Estimated by a model fitted to DFT

[estimated hybrid DFT (HSE06)] 4H-CSi, Co_i-P_C pair (remark: shallow levels aren't counted): E(+1/+2) - E_VBM = 1.99 eV
[ML-predicted hybrid DFT (HSE06)] monoclinic HfO2 in P2_1/c, La_Hf-Cu_Hf pair (remark: shallow levels aren't counted): E(-3/-2) - E_VBM = 2.48 eV
[ML-hybrid DFT (HSE06)] zinc-blende SiGe in F-43m, Ag on Si's site next to vanadium (V, which isn't a vacancy) on Si's site, an ordered alloy (remark: shallow levels aren't counted): E(-2/-1) - E_VBM = 0.8 eV
[surrogate hybrid DFT (HSE06)] sapphire (Al2O3), La_Al-Cd_Al pair (remark: shallow levels aren't counted): E(0/+1) - E_VBM = 0.75 eV